Properties predicted by machine learning for real and hypothetical materials (not first-principles results).

Within ML-r²SCAN, As1 Co1 Lu1 Pt1 Ru3 (space group I4/mmm) is found to have a C11 of 320 GPa.